Within ML-r2SCAN with hybrid band edges, after melting in r2SCAN, the Ta0.6Al0.4O1.8N0.2/InGaAs2 interface (remark: this method failed a lab check) is found to have a ΔE_c (barrier for electrons) of 2.19 eV.
the Sn0.9Lu0.1O1.95/1L-MoSe2 interface was studied in ML-r2SCAN with hybrid band edges (remark: a learned potential made the glass; this method failed a lab check), where its ΔE_c (barrier for electrons) equals -1.55 eV.